In0.375Al0.625P0.9375Sb0.0625–ZnMgS (18.75% Zn) heterointerface (substrate: GaSb(001)) | ML-HSE06 + SOC (remark: this method failed a lab check) | Ev(In0.375Al0.625P0.9375Sb0.0625) - Ev(Zn0.1875Mg0.8125S): 1.66 eV
TbAgS2 (No. 113), calculated at 300 K | ML-r2SCAN+rVV10 | κL (isotopically pure): 1.68 W/(m·K)